## Li9MnSbN6 (P-1)
ML-r²SCAN shifted to the HSE06 gap results
onset of direct absorption at 10 per μm: 2.2 eV

## tetragonal NaIn7As6Te2 (#115)
ML-r²SCANh results
estimated band gap with spin-orbit coupling: 0.5 eV

## tetragonal LiZr6Ir3Rh3O19 (#102)
ML-r2SCAN results
spin polarisation of current: -77 %

## triclinic Cs2U3O8(BrO3)4 (#2)
ML-r²SCAN shifted to the HSE06 gap+SOC results
onset of direct absorption at 1 per μm: 3.7 eV

## monoclinic AgInTeS (#9)
ML-HSE06+D3 results
density: 5.8 g/cm³

## Mn2TaAl (Fm-3m)
ML-r2SCAN results
mean interband ε2 from 800 to 2500 nm: 29

## orthorhombic Mg5Ni2O8 (#71)
ML-r²SCAN+U results
elastic constant (C13): 101 GPa

## rhombohedral CaMg3(CO3)4 (#155)
ML-r2SCAN results
estimated least direct gap: 5.9 eV